# Output of a DFT surrogate for real and hypothetical materials (not simulated directly)

ML-r2SCAN run on Sc3ReSi3 (space group P21/c) finished: enthalpy of formation = -0.79 eV atom⁻¹